Neural-network predictions for known or invented materials (not calculations)

| formula | symmetry | system | theory | remark | result |
|---|---|---|---|---|---|
| Ta<sub>2</sub>Ni(110) on SrO(100) | - | - | ML-r²SCAN+rVV10 | this method failed a lab check | work of separation 1.8 J/m² |
| a-ZnO–WO<sub>3</sub>–SiO<sub>2</sub> (51 mol% ZnO, 29 mol% WO<sub>3</sub>, 20 mol% SiO<sub>2</sub>) | - | - | ML-r²SCAN+rVV10 | a learned potential made the glass | Young's modulus 57 GPa |
| orthorhombic VAuPd | Cmcm | - | ML-r2SCAN | - | predicted band gap 0.0 eV |
| triclinic Hg<sub>3</sub>MnSe<sub>4</sub> | P1 | Se vacancy, in the growth limit that most favours this defect | ML-r²SCAN+rVV10 with HSE06 band edges | further charges may be stable | formation energy with Fermi level in mid gap 0.8 eV |
| monoclinic MgTaNb<sub>2</sub>C<sub>4</sub> | P2/m | - | ML-r2SCAN | - | bulk modulus 265 GPa |
| interface between TiSb and Ge(110) | - | - | ML-r²SCAN with HSE06 band edges | this method failed a lab check | electron barrier 0.5 eV |
| tetragonal Tl<sub>2</sub>NaNiF<sub>6</sub> | I4/mmm | - | ML-r²SCAN+U | - | predicted band gap 0.8 eV |
| tetragonal Pd<sub>5</sub>Ni<sub>4</sub> | I4/mmm | (301) facet | ML-r2SCAN | - | adsorption energy of CO by r2SCAN -1.9 eV |
| Zr6Sc2Bi3Te2 | P63/mmc | - | ML-r²SCAN+rVV10 | - | plasma frequency 2.3 eV |
| GaAs<sub>1−x</sub>P<sub>x</sub> (x = 0.875)/In<sub>x</sub>Ga<sub>1−x</sub>P (x = 0.125) heterojunction, strained to AlAs<sub>0.5</sub>P<sub>0.5</sub> (110) | - | - | ML-HSE06+SOC | this method failed a lab check | electron barrier from the first layer into the second 0.0 eV |
| a-HfO<sub>2</sub>/VPt interface | - | - | ML-r2SCAN | a learned potential made the glass | unrelaxed work of separation 3.0 J/m² |
| trigonal NiO<sub>2</sub> | P-3m1 | substitutional Mn on the Ni site | ML-HSE06 | further charges may be stable | transition level above valence band (0/-1) 1.7 eV |
| V3W2Si3C | C2/m | (20-1) surface | ML-r²SCAN+rVV10 | - | surface energy 2.7 J/m² |
| tetragonal AgPdIrF<sub>6</sub> | P4<sub>2</sub>nm | - | ML-r2SCAN | - | hole mass 8 m_e |
| monoclinic BaSiAs<sub>2</sub> | P2/m | - | ML-r2SCAN | - | predicted band gap 0.4 eV |
| a-Sb<sub>20</sub>Se<sub>18</sub>S<sub>62</sub> (at.%) | - | - | an ML model of a learned potential | - | density 3.5 g/cm³ |
| β-(In<sub>x</sub>Ga<sub>1−x</sub>)<sub>2</sub>O<sub>3</sub> (x = 0.125)/β-Al<sub>1.25</sub>In<sub>0.5</sub>Ga<sub>0.25</sub>O<sub>3</sub> heterojunction, strained to β-In<sub>0.5</sub>Ga<sub>1.5</sub>O<sub>3</sub> (−201) | - | - | an ML model of a dielectric-dependent hybrid+SOC | this method failed a lab check | electron barrier from the first layer into the second 0.7 eV |
| P4/nmm LaCuOSe(100) on F-43m ZnSe(110), fit 2 | - | - | ML-r²SCAN+rVV10 with HSE06 band edges | - | valence offset (film less substrate) 0.9 eV |
| monoclinic Sc<sub>6</sub>Pt<sub>2</sub>S | P2<sub>1</sub>/c | - | ML-r2SCAN | - | plasma frequency 1.5 eV |
| a-HfO<sub>2</sub>–TiO<sub>2</sub>–Ta<sub>2</sub>O<sub>5</sub>–P<sub>2</sub>O<sub>5</sub> (40.2 mol% HfO<sub>2</sub>, 37.8 mol% TiO<sub>2</sub>, 11.6 mol% Ta<sub>2</sub>O<sub>5</sub>, 10.4 mol% P<sub>2</sub>O<sub>5</sub>) | - | - | ML-r²SCAN+rVV10 | a learned potential made the glass | Young's modulus 100 GPa |
| tetragonal GdRuZn | P4mm | - | ML-r²SCAN+rVV10 | - | shear modulus 35 GPa |
| Ni2SbPd6Se5 | Immm | - | ML-r2SCAN | - | mean linear thermal expansion at 300 K 12 ppm/K |
| amorphous Hf47K32Zr21 oxide | - | - | ML-r2SCAN | a learned potential made the glass | static dielectric constant 15 |
| ThCu<sub>2</sub>P<sub>2</sub>(0001)/GdAlO<sub>3</sub>(100) junction | - | - | ML-r²SCAN+rVV10 with HSE06 band edges | 4f levels left out | valence offset (film less substrate) 3.4 eV |
| amorphous Si57P16La14Ca13 oxide | - | - | ML-r²SCAN+rVV10 | a learned potential made the glass | formation energy -3.1 eV/atom |
| trigonal Ba<sub>7</sub>SrGa<sub>2</sub>As<sub>3</sub> | P-3m1 | interchange of one Ba atom and one Sr atom, charge: 0 | ML-r²SCAN+rVV10 | - | energy to exchange two nearby atoms 0.0 eV |
| monoclinic Ba<sub>3</sub>Fe<sub>3</sub>Ge<sub>2</sub>SbO<sub>14</sub> | Pm | (001) facet | ML-r2SCAN | - | ionization potential 4.9 eV |
| a-Ge<sub>12</sub>As<sub>8</sub>S<sub>80</sub> (at.%) | - | - | ML-r²SCAN+rVV10 | a learned potential made the glass | density 2.4 g/cm³ |
| monoclinic Ga<sub>2</sub>IrO<sub>5</sub> | C2/m | - | ML-r2SCAN | - | plasma frequency 1.0 eV |
| Sn3O | P321 | - | ML-r2SCAN | - | shear modulus 16 GPa |
| interface between Nb and InGaAs<sub>2</sub>(110) | - | - | ML-r2SCAN | - | interface energy 0.1 J/m² |
| triclinic FeSi<sub>15</sub>(ZrN<sub>2</sub>)<sub>8</sub>N<sub>16</sub> | P1 | - | ML-r²SCAN0 | - | predicted band gap 2.3 eV |